Estimates for ideal, clean interfaces

Task: estimate the ML-r2SCAN+rVV10 result for Pnma Pt3Ge2(101) on I222 Ag2BaSnSe4(001) (remark: this method failed a lab check: work of separation).
Answer: work of interfacial separation 0.84 J/m2

Q: What does ML-r2SCAN+rVV10 give for YbHg(110) on top of hexagonal CdSe(11-20) (remark: this method failed a lab check: work of separation)?
A: The work of interfacial separation is 1.39 J/m2.

Task: estimate the ML-r2SCAN+rVV10 result for SrHg(111) on top of cubic ZrO$_{2}$(111) (remark: this method failed a lab check: work of separation).
Answer: work of interfacial separation 0.95 J/m2

Q: What does ML-r2SCAN+rVV10 give for Zr$_{5}$Te$_{4}$(110) on top of α-W(111)?
A: The work of interfacial separation is 2.13 J/m2.

Q: What does ML-r2SCAN+rVV10 give for the Ir(001)–TaN-terminated Ta$_{2}$N(−12−11) interface (remark: this method has passed no lab check, and failed one on pairs that react)?
A: The work of separation (WoS) is 6.02 J/m2.

Q: What does ML-r2SCAN+rVV10 give for Pnma CaTiO3(001) on Pna21 ZnGeN2(010)?
A: The work of interfacial separation is 1.51 J/m2.

Task: estimate the ML-r2SCAN+rVV10 result for BaBiO$_{3}$(10-1) on top of CuAlTe$_{2}$(001).
Answer: work of interfacial separation 1.04 J/m2

Task: estimate the ML-r2SCAN+rVV10 result for SiTe$_{2}$(10-10) on top of Na$_{4}$OI$_{2}$(001) (remark: this method failed a lab check: work of separation).
Answer: work of interfacial separation 0.18 J/m2

Q: What does ML-r2SCAN+rVV10 give for I4/mmm TiAl3(001) on Pm-3m Sc3InN(100)?
A: The work of interfacial separation is 2.74 J/m2.

Task: estimate the ML-r2SCAN+rVV10 result for Co$_{2}$AlSi$_{2}$(0001) on top of Ga(001).
Answer: work of interfacial separation 1.87 J/m2

Task: estimate the ML-r2SCAN+rVV10 result for Ti$_{3}$AlC(100) on top of YSb(100).
Answer: work of interfacial separation 1.63 J/m2

Q: What does ML-r2SCAN+rVV10 give for YPt$_{3}$(110) on top of RbAu(110) (remark: this method failed a lab check: work of separation)?
A: The work of interfacial separation is 2 J/m2.

Q: What does ML-r2SCAN+rVV10 give for SrCuAs(11-20) on top of AgGaTe$_{2}$(101)?
A: The work of interfacial separation is 1.03 J/m2.

Task: estimate the ML-r2SCAN+rVV10 result for R-3c LaCuO3(01-12) on Pbca PdS2(001) (remark: this method failed a lab check: work of separation).
Answer: work of interfacial separation 1.04 J/m2

Q: What does ML-r2SCAN+rVV10 give for Ba$_{5}$Ta$_{4}$O$_{15}$(0001) on top of Ba$_{3}$Nb$_{2}$O$_{8}$(0001)?
A: The work of interfacial separation is 1.55 J/m2.

Q: What does ML-r2SCAN+rVV10 give for HfSi(001) on top of ScPt$_{3}$(100)?
A: The work of interfacial separation is 3.98 J/m2.

Q: What does ML-r2SCAN+rVV10 give for α-W(100) on top of Na(111)?
A: The work of interfacial separation is 1.4 J/m2.

Task: estimate the ML-r2SCAN+rVV10 result for Mg(0001) on top of BP(111)B (remark: this method failed a lab check: work of separation).
Answer: work of interfacial separation 1.88 J/m2

Task: estimate the ML-r2SCAN+rVV10 result for PtSn$_{2}$(110) on top of Sb$_{2}$Se$_{3}$(100) (remark: this method failed a lab check: work of separation).
Answer: work of interfacial separation 0.45 J/m2

Task: estimate the ML-r2SCAN+rVV10 result for Pb$_{2}$ZrTiO$_{6}$(110) [perovskite (100)] on top of Si(110).
Answer: work of interfacial separation 1.37 J/m2

Task: estimate the ML-r2SCAN+rVV10 result for P-421c Pd4S(100) on Fd-3m MgCu2(111).
Answer: work of interfacial separation 3.82 J/m2

Task: estimate the ML-r2SCAN+rVV10 result for RuSb$_{2}$(010) on top of BaSb$_{2}$O$_{6}$(11-20).
Answer: work of interfacial separation 1.19 J/m2

Task: estimate the ML-r2SCAN+rVV10 result for YGe$_{3}$(010) on top of Ti$_{2}$AlC(0001).
Answer: work of interfacial separation 4.09 J/m2

Q: What does ML-r2SCAN+rVV10 give for P-3m1 PtTe2(0001) on C2/m NbAs2(20-1)?
A: The work of interfacial separation is 0.72 J/m2.

Task: estimate the ML-r2SCAN+rVV10 result for Hf$_{5}$Te$_{4}$(110) on top of Ga(100).
Answer: work of interfacial separation 1.16 J/m2

Q: What does ML-r2SCAN+rVV10 give for I4/mmm In(110) on P42/mnm MnO2(110) (remark: this method failed a lab check: work of separation)?
A: The work of interfacial separation is 1.63 J/m2.

Task: estimate the ML-r2SCAN+rVV10 result for the Ir(001)–Li$_{3}$PO$_{4}$(110) interface (remark: this method failed a lab check: a work of adhesion's change between two substrates).
Answer: work of separation (WoS) 0.66 J/m2

Q: What does ML-r2SCAN+rVV10 give for ScRh$_{3}$(100) on top of Cs(100)?
A: The work of interfacial separation is 1.44 J/m2.

Q: What does ML-r2SCAN+rVV10 give for BaAgSb(0001) on top of rhombohedral MoS$_{2}$(0001)?
A: The work of interfacial separation is 0.56 J/m2.

Q: What does ML-r2SCAN+rVV10 give for FeAl$_{6}$(111) on top of Zn(0001)?
A: The work of interfacial separation is 1.53 J/m2.

Q: What does ML-r2SCAN+rVV10 give for Nb(110) on top of GaP(110) (remark: this method failed a lab check: work of separation)?
A: The work of interfacial separation is 3 J/m2.

Task: estimate the ML-r2SCAN+rVV10 result for Re(10-11) on top of Th$_{2}$N$_{2}$Te(103) (remark: this method failed a lab check: work of separation).
Answer: work of interfacial separation 2.35 J/m2